Formula & Symmetry & Method & Remark & Result \\
\hline
Y₂Pd₂LaCa & #164 & ML-r2SCAN & - & Drude plasma frequency 2.92 eV \\
In₂AsP (110)/TiNi interface & - & ML-r2SCAN & - & interfacial energy γ -0.10 J m-2 \\
MgBa₂H₆ & #166 & ML-r2SCAN and r2SCAN+rVV10 & - & total (electronic + ionic) dielectric constant 12.2 \\
GaAcLi₂S₄ & #40 & ML-r2SCAN & - & estimated electronic band gap 2.93 eV \\
Ba3As2P4 & P21/c & ML-r2SCAN+rVV10 & - & hole effective mass 1.12 m0 \\
Cu₅Rh₅La₂ & #47 & ML-r2SCAN & - & compression modulus 149 GPa \\
amorphous As83Al17 oxynitride with 40% N & - & ML-HSE06 & a learned potential made the glass & estimated band gap including tail states 3.31 eV \\
1L MoS₂–a-Ga₂Zr₂O₇ interface & - & ML-r2SCAN with hybrid band edges & a learned potential made the glass; this method failed a lab check & electron tunneling barrier 1.52 eV \\